{"formula": "GaN", "sg": "P6₃mc", "case": "Mg substituting for Ga", "xc": "ML-HSE06", "remark": "further charges may be stable", "(0/-) charge transition level above the VBM [eV]": 0.22}
{"formula": "CuGaO₄Pt", "sg": "Imma", "xc": "ML-r2SCAN", "mh* [m_0]": 4.1}
{"formula": "a-Se-Sb-Te (40 at.% Sb and 12 at.% Te, balance Se)", "xc": "ML-HSE06", "remark": "a learned potential made the glass", "estimated electronic band gap ignoring tail states [eV]": 1.65}
{"formula": "Ga₃NiSn₂Y₃", "sg": "P-62m", "xc": "ML-r2SCAN", "plasma frequency [eV]": 3.55}